Calculated results with some random noise added

approximate HSE06 gives a H atom at an interstitial site beside Si substituting for Al in rhombohedral LaAlO3 (remark: Si_Al–H_i(+2) is lower with its parts further apart) a transition level above valence band (+2/0) of 3.93 eV.